Estimated by a model fitted to DFT

Task: estimate the ML-estimated r2SCAN+rVV10 result for I4/mmm Gd2BiO2(101) on Pmn21 Cu2ZnSiS4(010) (remark: this method failed a lab check: work of separation).
Answer: work of separation (WoS) 0.79 J m-2

Q: What does ML-estimated r2SCAN+rVV10 give for Au(111) [Fm-3m]/CuInSe2(101) [I-42d] (remark: this method failed a lab check: work of separation)?
A: The work of separation (WoS) is 0.88 J m-2.